Rough figures, taken from calculations and perturbed at random

According to approximate HSE06, a P atom occupying a Si site next to a vacant O site in α-quartz SiO2 has a +1/0 level below the conduction band minimum of 2.42 eV.
At the approximate HSE06 level, an Al_Zn substitution next to tin replacing a zinc atom in wurtzite ZnO in P63mc shows a binding energy (attraction positive) for Al_Zn(+1) + Sn_Zn(+1) + e⁻ → Al_Zn–Sn_Zn(+1) of 0.21 eV.
According to approximate HSE06, a C atom at an interstitial site beside As in place of one C atom in diamond has a pair binding energy (As_C(+1) + C_i(+1) → As_C–C_i(+2)) of 0.18 eV.
At the approximate HSE06 level, the Mg_Hf-N_O complex in baddeleyite-type HfO2 shows a +2/+1 ionization level above the VBM of 2.16 eV.
According to approximate HSE06, a Ta_Hf substitution beside Si at a Hf site in Hf0.5Zr0.5O2 in hafnia's polar orthorhombic form, with Hf and Zr in alternate (001) planes (remark: some electrons of Si_Hf–Ta_Hf(-2) may be the host's own; some electrons of Si_Hf–Ta_Hf(-4) may be the host's own; Si_Hf–Ta_Hf(-4) may not be converged) has a transition level above valence band (-2/-4) of 4.63 eV.
According to approximate HSE06, B on Si's site next to B on Si's site in orthorhombic Si2N2O has a thermodynamic charge transition level (-1/-2) from the valence band of 2.65 eV.
At the approximate HSE06 level, Pd interstitial in charge state 0 in AlN (wurtzite) shows a diffusion barrier (within the (0 0 1) plane) of 1.44 eV.
At the approximate HSE06 level, B on Mg's site next to B on Mg's site in MgO in Fm-3m shows a charge transition level (0/-1) below the conduction band minimum of 0.12 eV.
At the approximate HSE06 level, the V_C-H_i complex in 3C-SiC (remark: the atom fills the vacancy) shows a depth of the +3/+1 level below the CBM of 0.89 eV.
At the approximate HSE06 level, the nearest-neighbour configuration of the P_N substitutional defect and F at an interstitial site in alpha-GaN (remark: F_i can rearrange into a lower defect) shows a binding energy (positive if they attract) (P_N(+1) + F_i(+1) + h⁺ → P_N–F_i(+3)) of 3.49 eV.
At the approximate HSE06 level, Zr on the In sublattice paired with one F atom in an interstitial position at nearest-neighbour distance in cubic In2O3 shows a E(+1/0) − E_VBM of 0.63 eV.
According to approximate HSE06, the nearest-neighbour pair of Si at a site normally held by Sc and Si substituting for Sc in cubic Sc2O3 in Ia-3 has a E(+2/0) − E_VBM of 4.56 eV.
At the approximate HSE06 level, the V_F defect as a nearest neighbour of a vacancy left by a missing Ca atom in fluorite CaF2 shows a 0/-1 level, VBM-referenced of 1.26 eV.
According to approximate HSE06, C on B's site next to a vacancy of N in h-BN in P63/mmc (remark: C_B–v_N can rearrange into a lower defect) has a binding energy (positive if they attract) (C_B(+1) + v_N(+1) → C_B–v_N(+2)) of -1.27 eV.
At the approximate HSE06 level, the first-neighbour pair formed by the Se monovacancy and In at a site normally held by Zn in zinc-blende ZnSe shows a binding energy for In_Zn(+1) + v_Se(0) + 2 e⁻ → In_Zn–v_Se(-1) of 2.03 eV.
According to approximate r2SCAN, interstitial Sn diffusion in GaP in F-43m (zinc-blende, charge 0) has a migration barrier (in all three dimensions) of 1.26 eV.
At the approximate HSE06 level, the nearest-neighbour configuration of a single F atom replacing O and W occupying one In site in InGaZnO4 in P2/m (an ordered alloy) shows a +3/+2 level, VBM-referenced of 2.43 eV.
According to approximate HSE06, the Au_Si-Ge_Si complex in diamond cubic Si in Fd-3m has a binding energy (positive if they attract) (Au_Si(+1) + Ge_Si(0) → Au_Si–Ge_Si(+1)) of 0.08 eV.
At the approximate HSE06 level, Cl on Se's site next to Re on W's site in bulk 2H-WSe2 (remark: the donor level of Re_W is probably too deep) shows a binding energy (positive if they attract) (Fermi level at the conduction band's bottom) of 0.56 eV.
At the approximate HSE06 level, Hf on La's site next to a vacancy of La in A-type La2O3 (remark: a level of Hf_La(0) may be missing) shows a binding energy (positive if they attract) (Hf_La(0) + v_La(-3) → Hf_La–v_La(-3)) of 0.81 eV.
According to approximate HSE06, C on Ge's site next to interstitial F in alpha-Ge has a binding energy (positive if they attract) (Fermi level at the conduction band's bottom) of 0.25 eV.
At the approximate HSE06 level, La at an Al site beside C replacing an Al atom in corundum (Al2O3) shows a transition level above valence band (0/-1) of 5.17 eV.
At the approximate HSE06 level, a complex of the O vacancy and a vacant O site in zircon, ZrSiO4 shows a fixed-charge binding energy (q = 0) of 0.92 eV.
At the approximate r2SCAN level, diffusing In interstitials carrying total charge +3 in TiO2 (rutile) (remark: In r2SCAN a form with the displaced host atom further from the guest, or the host further rearranged, lies up to 0.5 eV below the lowest compact form) shows a kinetic barrier to long-range diffusion (in all three dimensions) of 0.86 eV.
According to approximate HSE06, a single F atom replacing O paired with one N atom in place of a host O atom at nearest-neighbour distance in alpha-SnO in P4/nmm has an equilibrium binding energy at the conduction band's bottom of 0.44 eV.
According to approximate HSE06, a complex of a vacant silicon site and interstitial hydrogen in SiGe, ordered as zinc blende (the real alloy is random) has an energy of the -1/-2 transition above the valence band top of 1.28 eV.
According to approximate HSE06, Ge at a site normally held by Si and P at a site normally held by Si on neighbouring sites in β-Si3N4 has a fixed-charge binding energy (q = -1) of 0.17 eV.
At the approximate HSE06 level, a complex of Cl on the O sublattice and a single O vacancy at nearest-neighbour separation in monoclinic ZrO2 in P21/c shows a binding energy (attraction positive) for Cl_O(+1) + v_O(+2) → Cl_O–v_O(+3) of 0.33 eV.